crystal	symmetry	case	method	result
Sr8YSc2P4S9	Amm2	-	ML-r²SCAN	absorptive part of the interband relative permittivity at 0.75 eV 0.22
Na3Co2VO6	#12	-	ML-r²SCAN+U	energy distance to the next-lowest conduction band with the same spin orientation 0.1 eV
ZnSiO3	#194	-	ML-HSEsol	estimated minimum direct energy gap 5.2 eV
Sr2ZnNi2(VO4)4	P1	-	ML-r²SCAN+U shifted to the HSE06 gap	index of refraction n for 589 nm light 2.4
NiAsSe3	#12	for T = 300 K	ML-r²SCAN+rVV10	100 × τ_4ph⁻¹/τ_total⁻¹ for heat-carrying modes 5.6
B16H16N6O8	#1	-	ML-r²SCAN+rVV10 shifted to the HSE06 gap	absorption threshold for vertical transitions at α = 1 μm⁻¹ 5.9 eV
VRhMg6	#123	-	ML-r²SCAN	product of resistivity and electron mean free path along the least favourable axis 29 ×10⁻¹⁶ Ω m²
SrCuNiF7	#7	-	ML-r²SCAN+U	energy distance to the next-lowest conduction band with the same spin orientation 0.0 eV
K4Ga3Ge3O12I	#218	for T = 300 K	ML-r²SCAN	median phonon mean free path for heat conduction 24 nm
Mg2Sc3TiS8	R-3m	at 300 K	ML-r²SCAN	CV/V 1.7 MJ/(m³ K)
Pd3Co3S8	#166	-	ML-r²SCAN	ρ 5.6 g/cc
Sn2SAt2	#166	-	ML-HSE	estimated Eg^SOC 0.4 eV